Rough figures, taken from calculations and perturbed at random

crystal; symmetry; system; functional; remark; result
c-In2O3; -; Zn_In–F_i pair; approximate HSE06; "Zn_In–F_i(+1) can rearrange into a lower defect; Zn_In–F_i(0) can rearrange into a lower defect; the host may rearrange around Zn_In–F_i(0); Zn_In–F_i can rearrange into a lower defect"; (0/+) charge transition level below the CBM 1.95 eV
zincblende GaAs; No. 216; In_Ga–V_Ga pair; approximate HSE06; "In_Ga–v_Ga can rearrange into a lower defect; v_Ga can rearrange into a lower defect"; Eb (positive if bound) for (In_Ga-V_Ga)^× from In_Ga^× + V_Ga^× 0.32 eV
wurtzite GaN; P63mc; Al on Ga's site next to a vacancy of Ga; approximate HSE06; -; (-/0) charge transition level above the VBM 1.13 eV
rhombohedral YOF; -; interstitial titanium (Ti_i) diffusion, q=+4; approximate r²SCAN; "r2SCAN's barrier changed by +0.55 eV from the smaller supercell to the larger, so it may not be converged in the cell's size; In r2SCAN a form with the displaced host atom further from the guest, or the host further rearranged, lies up to 0.8 eV below the lowest compact form; In r2SCAN the search met a form with two or more host atoms on other elements' sites, 3.5 eV under the path's top; The r2SCAN search in 96 sites also met a path whose top is at only about 2.0 eV"; 2D migration barrier in the (0 0 1) plane 2.51 eV
cubic CdTe; -; Ga_Cd–Ga_Cd pair; approximate HSE06; -; Eb (positive if bound) for neutral pair from neutral constituents 0.21 eV
beta-Ga2O3; C2/m; Sn on Ga's site next to a vacancy of Ga; approximate HSE06; "Sn_Ga–v_Ga(+2) can rearrange into a lower defect; the host may rearrange around Sn_Ga–v_Ga(+2); Sn_Ga–v_Ga can rearrange into a lower defect"; (0/2+) charge transition level above the VBM 1.29 eV
HfZrO4; Pc; Sc on Hf's site next to Y on Hf's site, an ordered alloy; approximate HSE06; "the host may rearrange around Sc_Hf–Y_Hf(+1); the host may rearrange around Sc_Hf(+1)"; Eb (positive if bound) for (Sc_Hf-Y_Hf)^• from Sc_Hf^• + Y_Hf^× 0.68 eV
beta-Si3N4; -; Al_Si–Ti_Si pair; approximate HSE06; -; Eb (positive if bound) for EF = Ev + Eg/2 -0.05 eV